Estimated by a model fitted to DFT

Fm-3m YP(100) on Pnma TiB(210) by ML-estimated r²SCAN+rVV10 => ideal work of separation 2.19 J m-2
niobium diarsenide (20-1) [C2/m] covered by Cu3Sn (001) [Pmmn] by ML-estimated r²SCAN+rVV10 => ideal work of separation 1.64 J m-2